Neural-network predictions for possibly hypothetical materials (not calculations):

| Crystal | Symmetry | Theory | Formation energy [eV/atom] |
|---|---|---|---|
| Cs$_2$Sr$_2$O$_5$ | P1 | ML-DFT (r2SCAN) | -1.82 |
| HfC$_2$O$_5$ | Pa$\bar{3}$ | ML-r²SCAN+rVV10 | -2.06 |
| Co$_4$AsP$_3$ | Pm | ML-DFT (r2SCAN) | -0.42 |
| Y$_4$AlSiNi$_2$B$_2$Rh$_{10}$ | Pm | ML-DFT (r2SCAN) | -0.81 |